Estimated by a model fitted to DFT

formula	system	method	remark	result
monoclinic HfO2	interstitial O atom in the first coordination shell of Cd substituting for Hf	estimated HSE06	shallow levels aren't counted	position of the -1/-2 level above the VBM 1.66 eV
wurtzite BeO	Na occupying one Be site paired with Cl substituting for O at nearest-neighbour distance	ML-estimated HSE06	shallow levels aren't counted	transition level above valence band (+1/0) 1.15 eV